Learned estimates of DFT results for possibly hypothetical materials:

Formula; Theory; Remark; Result
Ca0.5Pb0.5HfO3/Ba0.5Sr0.5HfO3 on SrGeO3(001); an ML model of a dielectric-dependent hybrid+SOC; this method failed a lab check; Ec(Ba0.5Sr0.5HfO3) - Ec(Ca0.5Pb0.5HfO3) 0.1 eV
β-Al0.75In0.5Ga0.75O3/β-Ga2O3 on β-Al1.25Ga0.75O3(010); an ML model of a dielectric-dependent hybrid+SOC; this method failed a lab check; Ec(β-Ga2O3) - Ec(β-Al0.75In0.5Ga0.75O3) 0.1 eV
β-Al1.25In0.25Ga0.5O3/β-Al0.75Ga1.25O3 on β-Al0.5In0.5GaO3(−201); an ML model of a dielectric-dependent hybrid+SOC; this method failed a lab check; Ec(β-Al0.75Ga1.25O3) - Ec(β-Al1.25In0.25Ga0.5O3) -0.2 eV
Sr0.5Pb0.5Hf0.5Ge0.5O3/KNb0.75Sb0.25O3 on KTa0.5Nb0.5O3(001); an ML model of a dielectric-dependent hybrid+SOC; this method failed a lab check; Ec(KNb0.75Sb0.25O3) - Ec(Sr0.5Pb0.5Hf0.5Ge0.5O3) -2.0 eV
β-Ga2O3/β-AlIn0.25Ga0.75O3 on β-Al0.5Ga1.5O3(010); an ML model of a dielectric-dependent hybrid+SOC; this method failed a lab check; Ec(β-AlIn0.25Ga0.75O3) - Ec(β-Ga2O3) 0.6 eV
β-In0.25Ga1.75O3/β-Al0.75Ga1.25O3 on β-Al0.75In0.5Ga0.75O3(010); an ML model of a dielectric-dependent hybrid+SOC; this method failed a lab check; Ec(β-Al0.75Ga1.25O3) - Ec(β-In0.25Ga1.75O3) 0.9 eV
YInO3/KTa0.5Sb0.5O3 on Ba0.5Pb0.5TiO3(001); an ML model of a dielectric-dependent hybrid+SOC; this method failed a lab check; Ec(KTa0.5Sb0.5O3) - Ec(YInO3) -0.3 eV
β-Ga2O3/β-Al1.25Sc0.5Ga0.25O3 on β-Ga2O3(−201); an ML model of a dielectric-dependent hybrid+SOC; this method failed a lab check; Ec(β-Al1.25Sc0.5Ga0.25O3) - Ec(β-Ga2O3) 1.5 eV
NaNbO3/CaHf0.5Sn0.5O3 on KNbO3(001); an ML model of a dielectric-dependent hybrid+SOC; this method failed a lab check; Ec(CaHf0.5Sn0.5O3) - Ec(NaNbO3) 2.9 eV
SrSn0.75Ge0.25O3/K0.5Na0.5NbO3 on La0.5Y0.5AlO3(001); an ML model of a dielectric-dependent hybrid+SOC; this method failed a lab check; Ec(K0.5Na0.5NbO3) - Ec(SrSn0.75Ge0.25O3) -0.9 eV
BaTiO3/NaSbO3 on Ca0.5Pb0.5Zr0.5Ge0.5O3(001); an ML model of a dielectric-dependent hybrid+SOC; this method failed a lab check; Ec(NaSbO3) - Ec(BaTiO3) -1.1 eV
LaSc0.5In0.5O3/LaGaO3 on Ba0.5Pb0.5ZrO3(001); an ML model of a dielectric-dependent hybrid+SOC; this method failed a lab check; Ec(LaGaO3) - Ec(LaSc0.5In0.5O3) -1.2 eV
β-Al0.75In0.5Ga0.75O3/β-Al0.25In0.25Ga1.5O3 on β-Al1.25In0.25Ga0.5O3(−201); an ML model of a dielectric-dependent hybrid+SOC; this method failed a lab check; Ec(β-Al0.25In0.25Ga1.5O3) - Ec(β-Al0.75In0.5Ga0.75O3) -0.1 eV
BiAl0.25Y0.75O3/K0.5Na0.5NbO3 on SrTiO3(001); an ML model of a dielectric-dependent hybrid+SOC; this method failed a lab check; Ec(K0.5Na0.5NbO3) - Ec(BiAl0.25Y0.75O3) -1.5 eV
β-Al1.5Ga0.5O3/β-AlIn0.5Ga0.5O3 on β-Al0.5In0.25Ga1.25O3(001); an ML model of a dielectric-dependent hybrid+SOC; this method failed a lab check; Ec(β-AlIn0.5Ga0.5O3) - Ec(β-Al1.5Ga0.5O3) -1.1 eV
PbZrO3/LaYO3 on K0.5Ag0.5TaO3(001); an ML model of a dielectric-dependent hybrid+SOC; this method failed a lab check; Ec(LaYO3) - Ec(PbZrO3) 3.0 eV
KTaO3/LaScO3 on BaSn0.75Ti0.25O3(001); an ML model of a dielectric-dependent hybrid+SOC; this method failed a lab check; Ec(LaScO3) - Ec(KTaO3) 2.5 eV
YScO3/SrHfO3 on Ba0.5Sr0.5Sn0.25Ti0.75O3(001); an ML model of a dielectric-dependent hybrid+SOC; this method failed a lab check; Ec(SrHfO3) - Ec(YScO3) -0.8 eV
β-In0.5Ga1.5O3/β-Al0.25Ga1.75O3 on β-Al1.25In0.5Ga0.25O3(001); an ML model of a dielectric-dependent hybrid+SOC; this method failed a lab check; Ec(β-Al0.25Ga1.75O3) - Ec(β-In0.5Ga1.5O3) 0.5 eV
CaSn0.75Ti0.25O3/Y0.5Bi0.5ScO3 on Y0.5Bi0.5Ga0.75Lu0.25O3(001); an ML model of a dielectric-dependent hybrid+SOC; this method failed a lab check; Ec(Y0.5Bi0.5ScO3) - Ec(CaSn0.75Ti0.25O3) 0.3 eV
Sr0.5Pb0.5Hf0.25Sn0.75O3/La0.5Bi0.5InO3 on SrZr0.5Ti0.5O3(001); an ML model of a dielectric-dependent hybrid+SOC; this method failed a lab check; Ec(La0.5Bi0.5InO3) - Ec(Sr0.5Pb0.5Hf0.25Sn0.75O3) 0.1 eV
BaHf0.5Ti0.5O3/BaSnO3 on BaHf0.5Ti0.5O3(001); an ML model of a dielectric-dependent hybrid+SOC; this method failed a lab check; Ec(BaSnO3) - Ec(BaHf0.5Ti0.5O3) -1.5 eV
K0.5Na0.5SbO3/PbHfO3 on CaTiO3(001); an ML model of a dielectric-dependent hybrid+SOC; this method failed a lab check; Ec(PbHfO3) - Ec(K0.5Na0.5SbO3) 1.8 eV
BaTi0.5Ge0.5O3/CaHfO3 on Ba0.5Sr0.5Sn0.5Ge0.5O3(001); an ML model of a dielectric-dependent hybrid+SOC; this method failed a lab check; Ec(CaHfO3) - Ec(BaTi0.5Ge0.5O3) 2.0 eV